amorphous Lu/Sn-doped SiO2 (15 cation % Lu and 7 cation % Sn)
functional: ML-r2SCAN+rVV10
remark: a learned potential made the glass
ΔEf: -2.9 eV atom⁻¹

ordered BeSe0.75S0.25 (P-1), vacant Se site (Va_Se)
functional: ML-r2SCAN+rVV10 with HSE06 band edges
remark: further charges may be stable
(0/-1) defect level above the top of the valence band: 3.0 eV

amorphous Hf54Fe46 oxide
functional: ML-r2SCAN with HSE06's shift
remark: a learned potential made the glass; this method failed a lab check
predicted band gap energy by the Tauc method: 4.2 eV

TiFe6O8 (I-4)
functional: ML-DFT-HSE06
predicted electronic band gap: 2.0 eV

P6/mmm YSi2(11-20) on Ia-3 AgSbF6(110)
functional: ML-r2SCAN+rVV10 with HSE06 band edges
remark: this method failed a lab check
barrier height ΦBn: 0.4 eV

Sr6TiO8 (I-4)
functional: ML-DFT-r2SCAN
orientation-averaged linear expansion coefficient α(300 K): 11 ppm/K

a-La0.7Hf0.3O1.41N0.16 gate dielectric on 1L-WSe2
functional: ML-r2SCAN with hybrid band edges
remark: a learned potential made the glass; this method failed a lab check
conduction-band edge of La0.7Hf0.3O1.41N0.16 above that of WSe2: 2.8 eV

Pb(111) on top of PtSi(011)
functional: ML-r2SCAN+rVV10
remark: this method failed a lab check
separation work: 1.4 J/m2

Cs2RbTa3O6(BO3)2 (Amm2)
functional: ML-DFT-r2SCAN
remark: without LO-TO splitting
highest Γ-point phonon frequency: 1343 cm-1

a-HfO2 with a TaPd metal gate
functional: ML-DFT-r2SCAN
remark: a learned potential made the glass
W_sep (unrelaxed): 2.4 J/m2

zirconium tetrafluoride (ZrF4) (I4/mmm)
functional: ML-DFT-HSE06
ion-clamped dielectric constant: 2.5

Zn4Si8S17(BS3)2 (P1), (101) surface
functional: ML-DFT-r2SCAN
surface energy per unit area: 0.4 J/m2